Estimated by a model fitted to DFT

{"formula": "hexagonal WS2(0001)/triclinic Nb2Se9(010)", "xc": "ML-estimated r2SCAN+rVV10", "work of interfacial separation [J/m^2]": 0.24}